ML estimates for known or invented materials (not first-principles results).

Task: estimate the ML-HSE06 + spin-orbit coupling result for InAs0.5625P0.4375/Al0.5625Ga0.4375As0.375Sb0.625 on InP(001) (remark: this method failed a lab check).
Answer: valence band offset of the first layer with respect to the second layer -0.39 eV

Task: estimate the ML-HSE06 + spin-orbit coupling result for the junction between Ga0.5625In0.4375As and GaAs, pseudomorphic on InP(110) (remark: this method failed a lab check).
Answer: valence band offset of the first layer with respect to the second layer -0.11 eV